Output of a DFT surrogate for known or invented materials.

Crystal & Space group & System & Method & Remark & Result \\
\hline
Pd dissolved in Al at 550 K & - & - & ML-r²SCAN & - & free energy change per solute atom on segregation from the bulk to grain boundaries -0.38 eV \\
LaScAg₂Ge₂ & P3m1, no. 156 & - & ML-r²SCAN & - & shear modulus 46.2 GPa \\
(011̄5) Ti₂₄W₃₂C₃₉ surface & R3̄m, no. 166 & - & ML-RPBE & - & adsorption energy of CO calculated with the RPBE functional -1.96 eV \\
cubic YN(100)/monoclinic Lu₂WO₆(101), lattice match 3 & - & - & ML-r2SCAN+rVV10 with HSE06 band edges & - & Ev(YN) - Ev(Lu₂WO₆) 3.15 eV \\
GeO(CrO₄) & P4/n, no. 85 & - & ML-r2SCAN+U+rVV10 and HSE06 & - & static dielectric constant ε0 10.0 \\
amorphous Si₀.₆₄La₀.₂₂Zr₀.₁₄O₁.₀₅N₀.₅₆ & - & - & ML-r2SCAN with HSE06's shift & a learned potential made the glass; this method failed a lab check & estimated band gap energy by the Tauc method 4.11 eV \\
LaₓBi₁₋ₓScO₃ (x = 0.5)/AgSbO₃ interface grown on SrTiO₃(001) & - & - & an ML model of a dielectric-dependent hybrid with spin–orbit coupling & this method failed a lab check & Ec(AgSbO₃) - Ec(La₀.₅Bi₀.₅ScO₃) -3.00 eV \\
body-centered cubic Nb(111)/tetragonal TaRu(101) & - & - & ML-r2SCAN+rVV10 & this method failed a lab check & ideal work of separation (W_sep) 4.25 J/m² \\
CaHgIn₂ & I4/mmm, no. 139 & - & ML-r²SCAN & - & bulk modulus B0 43.2 GPa \\
amorphous Hf₀.₇₅Y₀.₂Si₀.₀₅O₁.₂₄N₀.₄₄ & - & - & ML-r2SCAN+rVV10 & a learned potential made the glass & formation energy -3.18 eV per atom \\
amorphous Al50Cu24Ge14Y12 oxide & - & - & ML-r2SCAN+rVV10 & a learned potential made the glass & elastic modulus 116 GPa \\
gadolinium vanadate & Cmcm, no. 63 & H at an interstitial site & ML-DD-RSH-CAM & further charges may be stable & (+1/0) charge transition level above the VBM 3.46 eV \\